Estimated by a model fitted to DFT

A F–Co defect pair (F_{i}–Co_{i}) in baddeleyite-type hafnium dioxide was studied in surrogate hybrid DFT (HSE06) (remark: shallow levels aren't counted), where its (+/0) defect level above the top of the valence band equals 3.04 eV.

A Fe–Cl defect pair (Fe_{Al}–Cl_{O}) in corundum (aluminium oxide) was studied in ML-predicted hybrid DFT (HSE06) (remark: shallow levels aren't counted), where its (0/-) defect level above the top of the valence band equals 6.84 eV.

Within estimated hybrid DFT (HSE06), Te on O's site next to interstitial Co in wurtzite ZnO (space group P63mc) (remark: shallow levels aren't counted) is found to have a (3+/2+) defect level above the top of the valence band of 0.28 eV.

Within ML-hybrid DFT (HSE06), an O–Sr defect pair (O_{i}–Sr_{Ga}) in monoclinic gallia (remark: shallow levels aren't counted) is found to have a (-/3-) defect level above the top of the valence band of 3.49 eV.

An Y–Mg defect pair (Y_{Si}–Mg_{Si}) in low quartz (silicon dioxide) was studied in estimated hybrid DFT (HSE06) (remark: shallow levels aren't counted), where its (0/-) defect level above the top of the valence band equals 2.6 eV.

A vacancy of Si next to interstitial K in 4H-SiC (space group P63mc) was studied in ML-hybrid DFT (HSE06) (remark: shallow levels aren't counted), where its (-/2-) defect level above the top of the valence band equals 2.09 eV.